ML estimates:

compound & space group & method & remark & result \\
\hline
fluorite ThO2(111) grown on hexagonal CdS(10-10) & - & ML-r2SCAN+rVV10 & this method failed a lab check & work of separation 0.61 J/m² \\
In24WAs7Te24 & Cm, No. 8 & ML-r2SCAN+rVV10 & - & hole mass 3.7 m_e \\